Wherever a method is named below, the value is a machine-learned estimate of what it would give, not a calculation or measurement. Some random noise has been added.

The short answer is that the surrogate DFT (r2SCAN) best-site segregation energy (interface minus semiconductor interior) for an extra Pd atom between lattice sites at the boundary between Si(110) and a film of NiP$_{3}$ (remark: an idealized interface) is about -1.29 eV.
In this work, the dopant segregation energy (best interface site relative to the semiconductor interior, negative if the interface is preferred) for the As_Si substitutional defect placed at the ScNi$_{2}$Ga-on-Si(100) interface (remark: an idealized interface) at the surrogate DFT (r2SCAN) level is about -0.9 eV.
For the TiGe$_{2}$/SiGe(100) interface with the Ga-on-Si substitution (remark: an idealized interface), we find the surrogate DFT (r2SCAN) segregation energy (final minus initial energy as the dopant leaves the semiconductor interior for the best interface site) to be about -0.23 eV.
[surrogate DFT (r2SCAN)] The segregation energy (negative when the best interface site is more stable than a site inside the semiconductor) for the WNi$_{4}$ (relaxed from COD 1523560)/Si(111) interface with P at a site normally held by Si (remark: an idealized interface) is about -1.2 eV.
System: interstitial Ru at the TaPd$_{3}$/Ge(111) interface (remark: an idealized interface); functional: surrogate DFT (r2SCAN); interface segregation energy: about -2.5 eV.
If surrogate DFT (r2SCAN) is used for Zn on the Si sublattice at the boundary between Si(100) and a film of Ba$_{0.8}$La$_{0.2}$O$_{1.1}$ (remark: an idealized interface; a learned potential made the glass), the resulting dopant segregation energy is -0.54 eV.
Density functional theory with surrogate DFT (r2SCAN) puts the segregation energy (final minus initial energy as the dopant leaves the semiconductor interior for the best interface site) for the ZrGe/Ge(100) interface with one Cr atom in an interstitial position (remark: an idealized interface) at -3.0 eV.
Surrogate DFT (r2SCAN) | the Yb$_{3}$Si$_{5}$/Ge(100) heterointerface hosting Cl at an interstitial site (remark: an idealized interface) | segregation energy (negative when the best interface site is more stable than a site inside the semiconductor) | -3.53 eV
Using surrogate DFT (r2SCAN), we find that the minimum segregation energy (interface minus semiconductor interior, at the most favourable site) for the Al interstitial at the buried interface of CoSi$_{2}$-covered Ge(111) (remark: an idealized interface) is -1.7 eV.
Turning to the F interstitial at the plane of contact between Ti$_{3}$Rh$_{5}$ and SiGe(100) (remark: an idealized interface), the surrogate DFT (r2SCAN) best-site segregation energy (interface minus semiconductor interior) amounts to -1.7 eV.
Note on the Au_i defect at the interface between HfRh (relaxed from COD 1522742) and Si(111) (remark: an idealized interface): interface segregation energy (referenced to the dopant inside the semiconductor, negative if the best interface site attracts it) with surrogate DFT (r2SCAN) is about -2.2 eV.
Our surrogate DFT (r2SCAN) estimate of the best-site segregation energy for an interstitial Cl atom at the plane of contact between GdSi (FeB type) and Si(110) (remark: an idealized interface) is about -6.68 eV.
The predicted interface segregation energy (lowest-energy interface site minus semiconductor bulk site) for the Cr interstitial at the buried interface of Cr$_{3}$Ge-covered Ge(111) (remark: an idealized interface), using surrogate DFT (r2SCAN), is -3.27 eV.
The surrogate DFT (r2SCAN) number for the segregation energy (negative when the best interface site is more stable than a site inside the semiconductor) of the C interstitial at the interface of Ta$_{2}$Co on Si(100) (remark: an idealized interface) is -3.7 eV.
What does surrogate DFT (r2SCAN) give for the segregation energy (best interface site versus semiconductor bulk, negative values favour pile-up) of interstitial O at the interface of SiGe(100) with an overlayer of Mo (remark: an idealized interface)? -1.96 eV.
Surrogate DFT (r2SCAN) puts the minimum segregation energy (interface minus semiconductor interior, at the most favourable site) for Bi on a host lattice site at the junction of Nb$_{3}$Au and SiGe(100) (remark: an idealized interface) at about -1.1 eV.
At the surrogate DFT (r2SCAN) level, the solute segregation energy (energy with the dopant at its preferred interface site less that with it in the semiconductor) for substitutional Ga on the Si site at the interface of Ga$_{2}$O$_{3}$ on Si(100) (remark: an idealized interface; a learned potential made the glass) is 0.21 eV.
